Crystal; Symmetry; Theory; Result
CrO (chromous oxide); Pmmn; ML-r²SCAN, quasi-harmonic to first order; α_V/3 at 300 K (r2SCAN) 6 ppm/°C
AsPd3; I4/mmm; ML-r²SCAN, quasi-harmonic to first order; α_V/3 at 300 K (r2SCAN) 14 ppm/°C
Ta2PtFe3; P63/mmc; ML-r²SCAN, quasi-harmonic to first order; α_V/3 at 300 K (r2SCAN) 8 ppm/°C
As2C8Hf7Nb2; P-3m1; ML-r²SCAN+rVV10; orientation-averaged linear expansion coefficient α(300 K) 6 ppm/°C
Ge11Hf6Ni18; Immm; ML-r²SCAN, quasi-harmonic to first order; α_V/3 at 300 K (r2SCAN) 11 ppm/°C
C7Ga7GeSc7Ti9; P3m1; ML-r²SCAN, quasi-harmonic to first order; α_V/3 at 300 K (r2SCAN) 8 ppm/°C
HfN18Ta6Ti2Zn6; P-31m; ML-DFT-r2SCAN; orientation-averaged linear expansion coefficient α(300 K) 8 ppm/°C
FeGaO6Te; P-31c; ML-r²SCAN, quasi-harmonic to first order; α_V/3 at 300 K (r2SCAN) 7 ppm/°C
Fe3Ga3Ir2Pt2Sc4; P6/mmm; ML-r²SCAN, quasi-harmonic to first order; α_V/3 at 300 K (r2SCAN) 9 ppm/°C
GaLuSb2; I-42d; ML-r²SCAN+rVV10; orientation-averaged linear expansion coefficient α(300 K) 8 ppm/°C
Co4FePt3; I4/mmm; ML-r²SCAN, quasi-harmonic to first order; α_V/3 at 300 K (r2SCAN) 11 ppm/°C
AuBiKRb; P21/m; ML-r²SCAN, quasi-harmonic to first order; α_V/3 at 300 K (r2SCAN) 28 ppm/°C
C14H15BrN2O; P21; ML-DFT-r2SCAN; orientation-averaged linear expansion coefficient α(300 K) 23 ppm/°C
huntite-type erbium aluminium borate; -; ML-DFT-r2SCAN; orientation-averaged linear expansion coefficient α(300 K) 4 ppm/°C
C3Hf2Ti; P-3m1; ML-r²SCAN, quasi-harmonic to first order; α_V/3 at 300 K (r2SCAN) 6 ppm/°C
Ba3ThNi2O9; Pca21; ML-r²SCAN, quasi-harmonic to first order; α_V/3 at 300 K (r2SCAN) 11 ppm/°C
Ba5Al6Cd2Si2O20; P1; ML-r²SCAN, quasi-harmonic to first order; α_V/3 at 300 K (r2SCAN) 7 ppm/°C
Bi2Cu2O5; Iba2; ML-DFT-r2SCAN; orientation-averaged linear expansion coefficient α(300 K) 9 ppm/°C
Au4Co3La6Pd2; R-3; ML-r²SCAN, quasi-harmonic to first order; α_V/3 at 300 K (r2SCAN) 13 ppm/°C
La2TeO6 (lanthanum orthotellurate); P2/c; ML-r²SCAN, quasi-harmonic to first order; α_V/3 at 300 K (r2SCAN) 7 ppm/°C
SiSn; Imma; ML-DFT-r2SCAN; orientation-averaged linear expansion coefficient α(300 K) 5 ppm/°C
Ge2IrY2; C2/m; ML-r²SCAN, quasi-harmonic to first order; α_V/3 at 300 K (r2SCAN) 10 ppm/°C
Ga6Ir2O15Ru; C2; ML-r²SCAN+rVV10; orientation-averaged linear expansion coefficient α(300 K) 5 ppm/°C
BCa2Ge2Rh2; C2/m; ML-r²SCAN, quasi-harmonic to first order; α_V/3 at 300 K (r2SCAN) 11 ppm/°C
CuPd5Sn4; Pmm2; ML-r²SCAN, quasi-harmonic to first order; α_V/3 at 300 K (r2SCAN) 15 ppm/°C
N3Pu2Ti2; C2/m; ML-r²SCAN, quasi-harmonic to first order; α_V/3 at 300 K (r2SCAN) 8 ppm/°C
CaMg2Sc3; Pm-3m; ML-r²SCAN, quasi-harmonic to first order; α_V/3 at 300 K (r2SCAN) 14 ppm/°C
V12RhPt3; Pmmm; ML-DFT-r2SCAN; orientation-averaged linear expansion coefficient α(300 K) 7 ppm/°C
CdSe4Zn3; P-43m; ML-DFT-r2SCAN; orientation-averaged linear expansion coefficient α(300 K) 7 ppm/°C
Ba4La4BeAs2O16; Fm-3m; ML-r²SCAN, quasi-harmonic to first order; α_V/3 at 300 K (r2SCAN) 11 ppm/°C
MgO2; Pnma; ML-r²SCAN, quasi-harmonic to first order; α_V/3 at 300 K (r2SCAN) 12 ppm/°C
CaGe2Rh2; I4/mmm; ML-DFT-r2SCAN; orientation-averaged linear expansion coefficient α(300 K) 11 ppm/°C